Machine-learning estimates, not calculations

* monoclinic ZrO2 (P21/c), Mg on Zr's site next to interstitial Ni: ML-HSE06 binding energy (attraction positive) for Mg_Zr(0) + Ni_i(+2) → Mg_Zr–Ni_i(+2) 0.98 eV
* GaN, interstitial N next to interstitial vanadium: surrogate HSE06 (remark: shallow levels aren't counted) (+2/+3) charge transition level above the VBM 0.37 eV
* silicon, interstitial K and B occupying one Si site side by side: ML-predicted HSE06 complex binding energy with E_F at the conduction band's bottom 0.35 eV
* HfSiO4 (I41/amd), B on Si's site next to interstitial vanadium (V, which isn't a vacancy): ML-estimated HSE06 hybrid DFT E_bind (B(Si)[-1] + vanadium(i)[0] → (B(Si)-vanadium(i))[-1], energy released on pairing) 0.57 eV